Surrogate-model predictions

Q: What does surrogate hybrid DFT (HSE06) give for Lu on Hf's site next to Mg on Hf's site in monoclinic HfO2 [P21/c] (remark: shallow levels aren't counted)?
A: The E(2+/+) - E_VBM is 0.17 eV.